Output of a DFT surrogate (not calculations):

| formula | space group | method | remark | result |
|---|---|---|---|---|
| ErMnO3 | C2/c | ML-r2SCAN+rVV10 | 4f moments left out | μ_0M_s 0.754 T |
| yttrium manganese germanide (Y6MnGe2) | P-62m | ML-r2SCAN | - | E_coh 4.48 eV atom⁻¹ |